Output of a DFT surrogate for materials that may not exist:

We ran ML-r²SCAN+rVV10 on rock-salt PaAs(100) on top of tetragonal Rb₂HgO₂(001) (remark: this method failed a lab check) and found that its W_sep is 0.41 J/m².
We ran ML-r²SCAN on Gd₃Hf₃B₃N₄O₁₂ (No. 62) (remark: without LO-TO splitting) and found that its top zone-centre optical mode is 1777 1/cm.
We ran an ML model of the study of adsorption in HSE06+D4 (starting from r²SCAN's structures) on the (1 1 0) HfSb surface (No. 198) and found that its ΔE_ads of C (HSE06-D4) is 1.68 eV.
When Sc₂Zn₁₆Ga (No. 160) is calculated with ML-r²SCAN, the shear modulus μ is 61 GPa.
When Ra2Pd(AsO4)2 (C2/m) is calculated with ML-r²SCAN, the electronic dielectric constant is 3.19.
When SrCa2(OH)F5 (P3m1) is calculated with ML-r²SCAN+rVV10, the heat of formation is -3.59 eV/atom.
We ran ML-r²SCAN+rVV10 with HSE06 band edges on WSi₂N₄ monolayer contacted by Td-MoTe₂ (remark: this method failed a lab check) and found that its electron Schottky barrier is 1.68 eV.
When AuCu₃/diamond(111) is calculated with ML-r²SCAN with HSE06 band edges (remark: this method failed a lab check), the electron Schottky barrier is 4.20 eV.